Within ML-hybrid DFT (HSE06), the (0001) surface of BaMn2Sb2 (P-3m1) (from the bulk band edges) is found to have an ionisation energy of 3.51 eV.

Nb12InGa3 (Pmmm) was studied in ML-DFT (r2SCAN), where its predicted VBM–CBM gap equals 0.00 eV.

Ni2IrGa3 (P4/mmm) was studied in ML-DFT (r2SCAN), where its formation energy from the elements equals -0.38 eV per atom.

Within ML-r2SCAN with HSE06 band edges, Se on N's site in Li8N2Se (I41md) (remark: further charges may be stable) is found to have a transition level ε(0/+) measured from the VBM of 3.14 eV.